ML-r2SCAN predicts that LaZrIr2Zn [I-4m2] has a wavelength of the dip in reflectivity of 598 nm.